Within ML-r2SCAN+rVV10, a Cu₃Au(111) contact to MoSe₂ monolayer is found to have a work of separation without relaxation of 0.79 J/m2.

glassy Al₂₈.₇Hf₇.₃Si₆.₉O₂₈.₆N₂₈.₆ was studied in ML-r²SCAN (remark: a learned potential made the glass), where its static dielectric constant equals 11.5.

HoCoO3 (Pnma) (at 300 K) was studied in ML-r2SCAN+U, where its lattice thermal conductivity without isotope scattering equals 10.8 W m-1 K-1.

PdTe on Si(111) was studied in ML-r²SCAN, where its interface energy equals 0.09 J/m2.

Within ML-DD-RSH-CAM, potassium at the oxygen position (KO) in Ca₂LuO₄(SbO₃) (P2₁) (remark: further charges may be stable) is found to have a (0/-) level relative to the valence band maximum of 4.05 eV.

Within ML-r2SCAN+rVV10, amorphous Ta66Si34 oxynitride with 6% N (remark: a learned potential made the glass) is found to have a tensile modulus of 86 GPa.

Within ML-r2SCAN+rVV10 with HSE06 band edges, the MgB₂(101̄1)/Si₂N₂O(010) contact (remark: this method failed a lab check) is found to have a barrier height Φ_Bn of 3.63 eV.

Within ML-r²SCAN, CsF₃ (I4/m) is found to have an E_f of -1.53 eV/atom.